{"formula": "PdCu2Pt", "sg": "I-4m2", "xc": "ML-r²SCAN", "smallest intraband plasma frequency [eV]": 5.54}